Throughout this document, values are a machine-learned model's estimates of what the named functional would produce, not calculations or measurements. Some random noise has been added.

With estimated r2SCAN+rVV10, the work of separation after relaxation for the interface between W(110) and TaN-ended ε-Fe2N-type Ta2N(10-11) containing a sheet density of 9.2e14 Si atoms per cm² (remark: this method has passed no lab check, and failed one on pairs that react) is 3.1 J/m2.
The work of separation (relaxed separated slabs minus the joined interface, per unit area, with the impurity on its preferred side) that estimated r2SCAN+rVV10 assigns to Ag(111) bonded to ζ-Fe2N-type W2C(101) with 8.2e14 H atoms per square centimetre in between (remark: this method has passed no lab check, and failed one on pairs that react) is 1.68 J/m2.
This section concerns the Cd(0001)/B-ended aluminium diboride-type ZrB2(0001) interface after the addition of F at 1/4 monolayer coverage (remark: not checked against measurements), whose relaxed separation work in estimated r2SCAN is about 1.1 J/m2.
Note that the estimated r2SCAN relaxed interfacial work of separation for PbF2(111) (fluorite structure) covered first with Ti at 10.0 atoms per nm² and then with Pt(111) (remark: not checked against measurements) is about 2.0 J/m2.
The estimated r2SCAN prediction for the work of separation after relaxation of Ni(111) in contact with AlN(10-10) (wurtzite structure) across an interface containing 6.5 atoms/nm² of Cl (remark: not checked against measurements) is 0.1 J/m2.
This section concerns Pd(111) on orthorhombic perovskite-type SrSnO3(001) with 9.8 atoms/nm² of N where the two meet (remark: not checked against measurements), whose work of separation after relaxation in estimated r2SCAN is 0.2 J/m2.
